Estimates, from a fitted model

Columns: ML-estimated band gap energy [electron-volts]; ML-estimated highest Raman-active frequency [THz]; ML-estimated volume per atom V₀ [Å^3]; ML-estimated heat conductivity [W m⁻¹ K⁻¹]; ML-estimated characteristic Debye temperature [K]
Ge0.04Pb0.96Se0.9S0.1: 0.26, 2.0, 28, 1.14, 170
Ga1.45Sb0.55Se0.3: 0.67, 7.3, 25, 3.80, 246
P42/mnm Cs2Rb2Se0.99S0.01O5: 4.12, 23, 22, 0.69, 182
P42/mnm Sn0.86Al0.14O2: 4.08, 24, 11.4, 33.8, 573
Cs3Na2Bi5S10: 1.06, 8.2, 29, 0.54, 188
BiOsS: 0.59, 12, 19.4, 6.3, 307
MgSe0.2S0.8: 4.89, 9.6, 18.3, 3.68, 484
AgBSeO: 2.65, 44, 17.5, 1.33, 187
Rb2BaV2S11: 1.66, 16, 26, 0.82, 207
GdLa(SbO4)2: 4.01, 23, 13.9, 3.38, 382
Te0.3Sn2SbI3O1.7: 1.52, 17, 32, 0.57, 137
CdGa2SiP4: 2.23, 14, 21, 13.2, 396
PtBr2: 1.87, 7.6, 27, 3.78, 123
PbS0.76O0.24: 0.76, 5.9, 25, 1.47, 170
Pnma CsCu0.95P0.05ZrS3: 1.37, 11, 24, 0.84, 236
ScPBa2O6: 5.08, 26, 12.9, 4.51, 537